Calculated results with some random noise added

approximate hybrid DFT (HSE06) predicts that the Liᵢ–Al_Si complex in alpha-quartz O₂Si [P3₂21] has a binding energy Eb (> 0 is attractive) for neutral pair from neutral constituents of 7.37 eV.
approximate hybrid DFT (HSE06) gives C on Si's site next to Pt on Si's site in diamond cubic Si [Fd-3m] a binding energy Eb (> 0 is attractive) for C_Si⁰ + Pt_Si⁻ -> (C_Si-Pt_Si)⁻ of 0.59 eV.
approximate hybrid DFT (HSE06) gives the Sc_Hf–La_Hf complex in ordered Hf₀.₅Zr₀.₅O₂ [Pc] (ordered alloy) (remark: the host may rearrange around La_Hf–Sc_Hf(0)) a binding energy Eb (> 0 is attractive) for La_Hf⁰ + Sc_Hf⁰ -> (La_Hf-Sc_Hf)⁰ of 1.04 eV.